We used a machine-learned model to estimate what the named method would give for every value below; these are not calculations or measurements. Some random noise has been added.

The ML-estimated HSE06 data give the pair binding energy (neutral charge states, negative if unbound) for a defect pair in rutile SnO2 with a single H interstitial next to a single Ga atom replacing Sn as 2.9 eV.
With the ML-estimated r2SCAN functional, the work of separation (relaxed, with the impurity staying on whichever surface gives the lower energy) for MoB2(01-12) (rhombohedral MoB2 structure) covered first with 12.1 atoms of Mn per square nanometre and then with CuZn(110) (remark: not checked against measurements) works out to about 3.38 J/m².
According to ML-estimated r2SCAN, the best-site segregation energy (interface minus semiconductor interior) for Be occupying one Si site where amorphous Zr0.9Y0.1O1.95 meets Si(001) (remark: an idealized interface; a learned potential made the glass) equals -0.8 eV.
Entry for a defect pair in bulk hexagonal BN with a single In atom replacing B next to interstitial Ni: ML-estimated HSE06 neutral-pair binding energy (positive when the pair is more stable than its separate neutral parts) = 1.9 eV.
Question: For the B_i defect at the Sn (white tin)/SiGe(001) interface (remark: an idealized interface), what is the segregation energy (negative when the best interface site is more stable than a site inside the semiconductor) in ML-estimated r2SCAN? Answer: -2.0 eV.
Entry for a cluster of one Ge and three P substituted next to a vacancy in silicon (remark: all defects neutral): ML-estimated HSE06 cumulative binding energy = 5.7 eV.
The predicted overall cluster binding energy (all species neutral, positive when more stable than the fully separated parts) for a vacancy whose nearest neighbours include one Se and two Ge in silicon, using ML-estimated HSE06, is about 3.5 eV.
With ML-estimated r2SCAN, the relaxed separation energy per unit area for CuAu(101)/anti-CdI2-type Ta2C(01-11) with F impurities at 1.1e15 cm⁻² between film and substrate (remark: not checked against measurements) is 0.1 J/m².
According to ML-estimated r2SCAN, the interface segregation energy (referenced to the dopant inside the semiconductor, negative if the best interface site attracts it) for an interstitial Zn atom in the interfacial region of Rh (fcc)/Si(111) (remark: an idealized interface) equals -2.0 eV.
